Surrogate-model predictions

1. P213 RhSi(110) on I4/mmm In(110): surrogate r2SCAN+rVV10 work of separation (WoS) 1.56 J m-2
2. ScNi₂(100) grown on Hf₂S(0001): surrogate r2SCAN+rVV10 work of separation (WoS) 3.86 J m-2
3. KZnF₃(110) grown on TmOI(001): surrogate r2SCAN+rVV10 work of separation (WoS) 0.24 J m-2
4. Dy(0001) grown on TaB(001): surrogate r2SCAN+rVV10 work of separation (WoS) 3.51 J m-2
5. Hf₃Ge₂(100) grown on FePd(001): surrogate r2SCAN+rVV10 work of separation (WoS) 4.61 J m-2
6. Fm-3m ZrB12(111) on Fm-3m LaMg3(111): surrogate r2SCAN+rVV10 work of separation (WoS) 4.23 J m-2
7. Ru₇B₃(101̄0) grown on V₂C(010): surrogate r2SCAN+rVV10 work of separation (WoS) 5.09 J m-2
8. Pnma Co2Si(001) on Fm-3m LaN(100): surrogate r2SCAN+rVV10 (remark: this method failed a lab check: work of separation) work of separation (WoS) 2.74 J m-2
9. Nb₃Te(110) grown on Nb(110): surrogate r2SCAN+rVV10 work of separation (WoS) 4.36 J m-2
10. NiB(111) grown on HfH₂(112): surrogate r2SCAN+rVV10 work of separation (WoS) 2.87 J m-2
11. MnPt(001) grown on Ti(101̄0): surrogate r2SCAN+rVV10 work of separation (WoS) 4.57 J m-2
12. ZrN(100) grown on NbRu(110): surrogate r2SCAN+rVV10 work of separation (WoS) 3.55 J m-2
13. TbMg(110) grown on ZnGa₂Se₄(100): surrogate r2SCAN+rVV10 (remark: this method failed a lab check: work of separation) work of separation (WoS) 1.74 J m-2
14. Sr₂ZnN₂(001) grown on CuAlSe₂(110): surrogate r2SCAN+rVV10 work of separation (WoS) 0.93 J m-2
15. Os(0001) on a LiTaO₃(112̄0) substrate: surrogate r2SCAN+rVV10 (remark: this method failed a lab check: a work of adhesion's change between two substrates) interfacial cleavage energy 1.6 J m-2
16. Ca(111) grown on SrMg(111): surrogate r2SCAN+rVV10 work of separation (WoS) 1.04 J m-2
17. I4/mcm V5Si3(101) on Pm-3m ZrRu(100): surrogate r2SCAN+rVV10 work of separation (WoS) 4.88 J m-2
18. SrMg₂N₂(0001) grown on B₆P(0001): surrogate r2SCAN+rVV10 work of separation (WoS) 2.05 J m-2
19. NdS(100) grown on RbTbSe₂(101̄1): surrogate r2SCAN+rVV10 (remark: this method failed a lab check: work of separation) work of separation (WoS) 0.58 J m-2
20. YOF(0001) grown on CaCd₂P₂(101̄1): surrogate r2SCAN+rVV10 work of separation (WoS) 0.42 J m-2
21. Ti₃O(0001) grown on LiO(0001): surrogate r2SCAN+rVV10 (remark: this method failed a lab check: work of separation) work of separation (WoS) 11.94 J m-2
22. Yb(111) grown on ilmenite-type CaSnO₃(101̄4): surrogate r2SCAN+rVV10 (remark: this method failed a lab check: work of separation) work of separation (WoS) 2.3 J m-2
23. Tl(0001) grown on Ca₄As₂O(001): surrogate r2SCAN+rVV10 (remark: this method failed a lab check: work of separation) work of separation (WoS) 0.7 J m-2
24. MgPd(110) grown on LaCuO₂(011̄2): surrogate r2SCAN+rVV10 (remark: this method failed a lab check: work of separation) work of separation (WoS) 1.06 J m-2